Estimates for ideal, clean interfaces

hexagonal MoS2(0001) covered by LaRhO3(110) was studied in surrogate r²SCAN+rVV10, where its work of separation equals 0.9 J/m².

Within surrogate r²SCAN+rVV10, P-3m1 Co2AlSi2(01-11) on Fm-3m K2Te(111) (remark: this method failed a lab check: work of separation) is found to have a work of separation of 0.44 J/m².

BaSiN2(010) covered by SrMg2Bi2(10-11) was studied in surrogate r²SCAN+rVV10, where its work of separation equals 0.63 J/m².

P63/mmc V2AlC(0001) on Pnma YCrO3(100) was studied in surrogate r²SCAN+rVV10 (remark: this method failed a lab check: work of separation), where its work of separation equals 3.24 J/m².